Neural-network predictions (not calculations)

Q: What does ML-DFT-r2SCAN give for Ag₃Ni₂Ca₃Sb₂As₃ (space group P6̄2m, hexagonal)?
A: The formation energy is -0.61 eV/atom.

Task: estimate the ML-r²SCAN+rVV10 result for H₁₇C₂₄N₆Cl₅O₄ (space group P2₁/c, monoclinic).
Answer: formation energy -0.11 eV/atom

Q: What does ML-r²SCAN+rVV10 give for C₂H₂Br₂N₂PbI₂ (space group P2₁2₁2₁, orthorhombic)?
A: The formation energy is -0.35 eV/atom.

Task: estimate the ML-r²SCAN+rVV10 result for Nb₂Sr₄Rb₃Cs₃O₁₂ (space group C2/m, monoclinic).
Answer: formation energy -2.57 eV/atom

Task: estimate the ML-r²SCAN+rVV10 result for Nb₃MnSe₂ (space group C2/m, monoclinic).
Answer: formation energy -0.57 eV/atom

Task: estimate the ML-DFT-r2SCAN result for Ga₄Zr₂Sc₃ (space group C2/m, monoclinic).
Answer: formation energy -0.60 eV/atom

Task: estimate the ML-DFT-r2SCAN result for Mg2PtGa (space group P21/m).
Answer: formation energy -0.63 eV/atom

Q: What does ML-HSE06+D3 give for CrY₃S₆ (space group P2₁/m, monoclinic)?
A: The formation energy is -2.00 eV/atom.